Compound, Symmetry, System, Method, Remark, Result
Ca2SrZnO5, Cmc21, -, ML-DFT (r2SCAN), without LO-TO splitting, highest-frequency Γ mode without LO–TO splitting 676 cm⁻¹
"silicon–Si1−xGex (x = 0.1875) heterointerface, (110) orientation, at the in-plane lattice constant of Al0.25Ga0.75P", -, -, ML-HSE06 + SOC, this method failed a lab check, valence band offset ΔEv (positive if lower in the second layer) -0.17 eV
rhombohedral CaGa2As2(10-14)/rhombohedral strontium cyanamide (01-12) stack, -, -, ML-r2SCAN+rVV10 with HSE06 band edges, -, valence band offset ΔEv (positive if lower in the substrate) 3.41 eV
Ni3Pb/silica, -, -, ML-DFT (r2SCAN), a learned potential made the glass; this method failed a lab check, effective work function 4.12 eV
nickel monoaluminide (110)/gallium phosphate (01−12) (berlinite type) stack, -, -, ML-r2SCAN+rVV10 with HSE06 band edges, -, Schottky barrier to the conduction band 2.31 eV
"cubic MgAu(110) contact to hexagonal aluminum nitride (11-20), fit 3", -, -, ML-r2SCAN+rVV10 with HSE06 band edges, this method failed a lab check, Schottky barrier to the conduction band 2.86 eV
"In0.125Ga0.875As0.125Sb0.875–gallium antimonide heterointerface, (110) orientation, at the in-plane lattice constant of MgSe0.1875Te0.8125", -, -, ML-HSE06 + SOC, this method failed a lab check, conduction band offset ΔEc (positive if lower in the first layer) 0.24 eV
"non-crystalline As-Se-Ge (40 at.% Se and 14 at.% Ge, balance As)", -, -, ML-r2SCAN+rVV10, a learned potential made the glass, formation energy relative to the pure elements -0.03 eV/atom
Mn3V8Fe4Ni45, P2/c, -, ML-DFT (r2SCAN), -, resistivity ρ at 300 K 36.0 μΩ-cm
KMn5Ge3, P4/mmm, (103) facet, ML-DFT (r2SCAN), -, γ_surf 0.82 J/m^2
Sc7Ag2Te2, Imm2, -, ML-DFT (r2SCAN), -, estimated energy band gap 0.00 eV
Ca5Ge3 on BP(110), -, -, ML-DFT (r2SCAN), -, interfacial energy 0.86 J/m^2
Fe2Be3Si, P4mm, -, ML-DFT (r2SCAN), -, G-modulus 129 GPa
CrInC10O2F6, P21/c, -, ML-r2SCAN+rVV10, -, estimated energy band gap 1.43 eV
RbLiF4·H2O, C2/c, "(11-1) facet, from the bulk band edges", ML-r2SCAN+U, -, IP 8.00 eV
aluminum(001)/zirconium carbide (110) (rock salt type) stack, -, -, ML-r2SCAN+rVV10, this method failed a lab check, reversible work per unit area to separate the interface into two free surfaces 3.70 J/m^2
Ru, P63/mmc, arsenic dissolved at low concentration, ML-DFT (r2SCAN), -, E_sol relative to the pure solute element 0.75 eV
ErGa2 contact on SiGe(100), -, -, ML-r2SCAN with HSE06 band edges, this method failed a lab check; 4f levels left out, Schottky barrier to the conduction band 0.37 eV
"rhombohedral bismuth selenide (0001)/rhombohedral RbHoO2(10-14) stack, fit 2", -, -, ML-r2SCAN+rVV10 with HSE06 band edges, 4f levels left out, valence band offset ΔEv (positive if lower in the substrate) -0.18 eV
amorphous Ta51Hf33Nb16 oxide, -, -, ML-DFT (r2SCAN), a learned potential made the glass, ε(0) 18.6
Ba8CN4, P-4m2, (100) facet, ML-DFT (r2SCAN), -, γ_surf 0.28 J/m^2
GdAuS2, R-3m, -, "ML-r2SCAN, with HSE06's ε∞", -, εs 9.7
Y3O3TeCl, Cmc21, (130) facet, an ML model of the study of adsorption in HSE06+D4 (starting from r2SCAN's structures), -, ΔE_ads of O (HSE06-D4) 0.46 eV
ScRh3 contact on silicon(111), -, -, ML-r2SCAN with HSE06 band edges, this method failed a lab check, Schottky barrier to the conduction band 0.55 eV
Ca2ZrTiSi2O10, P-1, Zr-site Te (Te_Zr), ML-r2SCAN with HSE06 band edges, further charges may be stable, transition level ε(0/−) measured from the VBM 4.19 eV
Zn2Cd3Te9, P-43m, -, ML-r2SCAN+rVV10, -, G-modulus 12.3 GPa
SrRuB, P4/nmm, (001) facet, ML-DFT (r2SCAN), -, γ_surf 0.40 J/m^2
MoPb on amorphous ZrO2, -, -, ML-DFT (r2SCAN), a learned potential made the glass, W_sep (unrelaxed) 0.34 J/m^2
MgSiAsP, I212121, -, ML-DFT (r2SCAN), -, K0 72 GPa
Y3NiGa5, P-62m, -, "ML-r2SCAN, quasi-harmonic to first order", -, r²SCAN orientation-averaged coefficient of linear thermal expansion at 300 K 13.0 ×10⁻⁶ K⁻¹
Sr(111) on CaO(001) (rock salt structure), -, -, ML-r2SCAN+rVV10 with HSE06 band edges, -, Schottky barrier to the conduction band 1.41 eV
Hf2Mn9Re3W2, Cmcm, -, ML-DFT (r2SCAN), -, mean linear CTE at 300 K 8.2 ×10⁻⁶ K⁻¹